Estimates from a network trained on simulations for materials that may not exist:

formula & symmetry & case & method & enthalpy of solution from the pure element [eV] \\
\hline
omega-Hf & - & Sc at infinite dilution & ML-r²SCAN & 0.0 \\
Al & Fm-3m & Sr at infinite dilution & ML-r²SCAN & 1.7 \\